Surrogate-model predictions

Within ML-r2SCAN+rVV10, hexagonal holmium(10-10) on hexagonal Ti<sub>2</sub>AlN(0001) is found to have a work of separation of 3.26 J/m2.

Within ML-r2SCAN+rVV10, R32 Ni3Se2(01-12) on I41md NbP(101) is found to have a work of separation of 2.7 J/m2.

Within ML-r2SCAN+rVV10, P63/mmc Ru(10-10) on P21 AsS2(100) (remark: this method failed a lab check: work of separation) is found to have a work of separation of 3.31 J/m2.

Within ML-r2SCAN+rVV10, tetragonal Gd<sub>2</sub>BiO<sub>2</sub>(103) on cubic TmTl(100) is found to have a work of separation of 2.16 J/m2.

cubic YbHg(111) on rhombohedral PdCoO<sub>2</sub>(0001) was studied in ML-r2SCAN+rVV10, where its work of separation equals 4.01 J/m2.

Within ML-r2SCAN+rVV10, tetragonal pentamolybdenum trisilicide (110) on monoclinic Nb<sub>6</sub>C<sub>5</sub>(11-1) is found to have a work of separation of 3.54 J/m2.

Within ML-r2SCAN+rVV10, cubic TaIr<sub>3</sub>(100) on cubic nickel monoaluminide (110) is found to have a work of separation of 4.85 J/m2.

Within ML-r2SCAN+rVV10, tetragonal V<sub>3</sub>B<sub>2</sub>(100) on tetragonal zinc silicon arsenide (101) (remark: this method failed a lab check: work of separation) is found to have a work of separation of 2.68 J/m2.

an AgMg(110)/nickel disilicide (111) stack was studied in ML-r2SCAN+rVV10 (remark: this method has passed no lab check, and failed one on pairs that react), where its work of separation equals 2.08 J/m2.

I4/mmm Mn2Au(110) on P-3m1 PtTe2(0001) was studied in ML-r2SCAN+rVV10, where its work of separation equals 1.16 J/m2.

monoclinic Pt<sub>5</sub>Se<sub>4</sub>(001) on tetragonal Ir<sub>3</sub>Si(101) was studied in ML-r2SCAN+rVV10, where its work of separation equals 2.14 J/m2.

Within ML-r2SCAN+rVV10, cubic HoHg(100) on tetragonal CoPt(001) is found to have a work of separation of 4.25 J/m2.